Surrogate-model predictions for materials that may not exist.

We ran ML-r2SCAN+rVV10 with HSE06 band edges on hexagonal CuScO2 (11-20) with an orthorhombic BaAg2 (011) overlayer (remark: this method failed a lab check) and found that its electron barrier is 1.31 eV.

We ran ML-r2SCAN meta-GGA on Ta in Au at 900 K and found that its free energy of segregation to grain boundaries is -0.15 eV.

We ran ML-HSE06 hybrid DFT on Cs3Rb2AgAs2 in R-3m and found that its predicted band gap is 1.40 eV.

We ran ML-r2SCAN meta-GGA on Ca2Cu3Ni2Ag2Sn in P-1 and found that its shear modulus is 30.6 GPa.

When Lu6Fe2Se3O9 in R-3c is calculated with ML-PBE0, the energy of formation is -2.83 eV per atom.

We ran ML-HSE06 hybrid DFT on Cs3Al2F9 in P6_3/mmc and found that its predicted band gap is 9.26 eV.

When AlInFe7Tc4Sn6 in P4/mmm is calculated with ML-r2SCAN, quasi-harmonic to first order, the mean linear thermal expansion at 300 K by r2SCAN is 11.7 10⁻⁶/K.

We ran ML-r2SCAN+rVV10 with HSE06 band edges on the interface between Cu3Au (111) and rock salt-structured LiCl (001) and found that its electron barrier is 4.24 eV.

We ran ML-r2SCAN meta-GGA on CdS (000-1) contacted by RhGa and found that its interface energy is 0.97 J/m².

When a (121)-oriented Rh3Mg2 surface in P4/m is calculated with ML-RPBE, the adsorption energy of H by RPBE is -0.68 eV.

We ran an ML model of a learned potential on melt-quenched amorphous Al0.5Si0.5OxNy (N/(N+O) = 0.34) and found that its density is 2.80 g/cm³.

We ran ML-r2SCAN+rVV10 on monolayer ZrSe3 on Ru(0001) and found that its unrelaxed work of separation is 2.22 J/m².

When amorphous Al66La19Y15 oxide is calculated with ML-r2SCAN+rVV10 (remark: a learned potential made the glass), the formation energy is -3.44 eV/atom.

We ran ML-HSE06 hybrid DFT on CsNbTeO6 in P4_122 and found that its energy of formation is -1.91 eV per atom.

When Sc4ZrRu in P4/mmm is calculated with ML-r2SCAN meta-GGA, the bulk modulus is 74 GPa.

When F-43m BeTe(110) on I4/mmm Sr4P2O(001) is calculated with ML-r2SCAN+rVV10 with HSE06 band edges, the valence offset (film less substrate) is -0.39 eV.